Estimated by a model fitted to DFT

| Crystal | Theory | Remark | Interfacial work of separation [J/m²] |
|---|---|---|---|
| Fm-3m LaBi(100)/I4/mmm Ca<sub>2</sub>ZnN<sub>2</sub>(001) | ML-estimated r²SCAN+rVV10 | this method failed a lab check: work of separation | 0.7 |
| P-4m2 HgCdTe<sub>2</sub>(100) [zincblende (110)]/Cmcm AgCuS(010) | ML-estimated r²SCAN+rVV10 | - | 0.5 |
| P63/mmc C(0001) on Fd-3m PrMg2(111) | ML-estimated r²SCAN+rVV10 | - | 0.8 |
| Pm-3m ZrRu(100)/R-3m RbLuO<sub>2</sub>(10-14) | ML-estimated r²SCAN+rVV10 | this method failed a lab check: work of separation | 1.6 |